About these data: all values are estimated by a machine-learned model of the named method and are neither calculated nor measured. Some random noise has been added.

In the surrogate HSE06 description of Au on Si's site next to O on Si's site in zinc-blende SiGe (F-43m, an ordered alloy), the pair binding energy for neutral defects (energy cost of separating the pair) is 1.03 eV.
We consider a vacancy of O next to P on O's site in rutile TiO2 (P42/mnm), for which the surrogate HSE06 complex binding energy (neutral defects, > 0 is attractive) is 2.0 eV.
Going by surrogate HSE06, the E_bind for neutral pair from neutral constituents (positive means attraction) for V_Zn–Br_S in zinc-blende ZnS should be 3.85 eV.
What does surrogate r2SCAN+rVV10 give for the interfacial work of separation (both surfaces relaxed, impurity retained by the one that binds it more strongly) of an interface holding 5.5 atoms/nm² of S between titanium aluminide (101) and lithium chloride (110) (remark: this method failed a lab check: a work of adhesion's change between two substrates)? 0.4 J/m^2.
For a system consisting of a film of palladium(001) on BaO-terminated barium titanate (001) with 8.8e14 Cr atoms per square centimetre at the interface (remark: this method failed a lab check: a work of adhesion's change between two substrates), the surrogate r2SCAN+rVV10 relaxed adhesion energy (work per area to split the interface, minimized over which surface keeps the impurity) is 1.8 J/m^2.
We report the surrogate HSE06 binding energy (positive if they attract) (between neutral defects) for chlorine in an interstitial position complexed with rhenium at a substitutional site in elemental silicon (Si) as 1.8 eV.
Property: best-site segregation energy (interface minus semiconductor interior); system: the Sc_i defect at the interface that silicon(001) forms with PdGa (remark: an idealized interface); surrogate r²SCAN value: -2.8 eV.
Applied to amorphous niobium pentoxide on silicon(001) with Be on the Si sublattice at the interface (remark: an idealized interface; a learned potential made the glass), surrogate r²SCAN gives the segregation energy (final minus initial energy as the dopant leaves the semiconductor interior for the best interface site) as -2.6 eV.
The surrogate HSE06 value of the binding energy of the complex (neutral pair from neutral constituents, positive if bound) for a nearest-neighbor Br$_{\mathrm{O}}$–Sr$_{\mathrm{La}}$ pair in hexagonal La$_{2}$O$_{3}$ is 4.2 eV.
